Neural-network predictions (not simulated directly).

compound	theory	valence band offset (film relative to the substrate) [eV]
P63mc ZnS(10-10) [4H polytype] on P41212 TeO2(101)	ML-r2SCAN+rVV10 with HSE06 band edges	1.03
SrS₂(112)/cubic C(100) heterointerface	ML-r2SCAN+rVV10 with HSE06 band edges	0.50
Cmcm La3TaO7(001) on I-42d CuGaS2(110), fit 2	ML-r2SCAN+rVV10 with HSE06 band edges	-2.09
SiO₂(001) (I4̄2d)/TlBr(100) heterointerface	ML-r2SCAN+rVV10 with HSE06 band edges	-3.91
BaMg₂As₂(0001)/MnO₂(101) heterointerface	ML-r2SCAN+rVV10 with HSE06 band edges	1.13
GeAsSe(001)/LaCuO₂(112̄0) heterointerface, fit 2	ML-r2SCAN+rVV10 with HSE06 band edges	-0.71
CrI₃(0001)/hexagonal ZnS(101̄0) [4H polytype] heterointerface	ML-r2SCAN+rVV10 with HSE06 band edges	0.33
Cs₂S(001)/CsS(010) heterointerface, fit 3	ML-r2SCAN+rVV10 with HSE06 band edges	0.17
hexagonal MoTe₂(0001)/WSe₂(0001) heterointerface	ML-r2SCAN+rVV10 with HSE06 band edges	-0.04
Pnma LaScO3(001) on P42/mnm GeO2(100)	ML-r2SCAN+rVV10 with HSE06 band edges	-0.11
CuAlTe₂(001)/NaBr(110) heterointerface	ML-r2SCAN+rVV10 with HSE06 band edges	1.43
ScNiBi(110)/RbLaO₂(101̄4) heterointerface	ML-r2SCAN+rVV10 with HSE06 band edges	3.47
WS₂(0001)/La₂Zr₂O₇(110) heterointerface	ML-r2SCAN+rVV10 with HSE06 band edges	1.16
CaSnF₆(011̄2)/CuGaS₂(110) heterointerface	ML-r2SCAN+rVV10 with HSE06 band edges	-5.74
RbLuO₂(0001)/TiO₂(110) (P4₂/mnm) heterointerface, fit 2	ML-r2SCAN+rVV10 with HSE06 band edges	2.25
GeSe(001)/SnO(001) heterointerface	ML-r2SCAN+rVV10 with HSE06 band edges	-0.29
MgO₂H₂(0001)/KHgF₃(100) heterointerface	ML-r2SCAN+rVV10 with HSE06 band edges	-0.86
MoO₃(100)/BaS₃(001) heterointerface	ML-r2SCAN+rVV10 with HSE06 band edges	-2.20
AlGaAs₂(001) [zincblende (100)]/RuSi(100) heterointerface, fit 2	ML-r2SCAN+rVV10 with HSE06 band edges	-0.35
CaPdF₆(011̄2)/Ba₂ZnSb₂(011) heterointerface	ML-r2SCAN+rVV10 with HSE06 band edges	-3.70
Ba₃V₂O₈(0001)/Ge(110) heterointerface, fit 2	ML-r2SCAN+rVV10 with HSE06 band edges	-1.47
As₂O₅(101)/tetragonal BaTiO₃(210) heterointerface, fit 3	ML-r2SCAN+rVV10 with HSE06 band edges	-1.33
Si(111)/AgInSe₂(101) heterointerface	ML-r2SCAN+rVV10 with HSE06 band edges	0.40
AlInAs₂(112) [zincblende (110)]/TiPtSn(110) heterointerface	ML-r2SCAN+rVV10 with HSE06 band edges	-0.59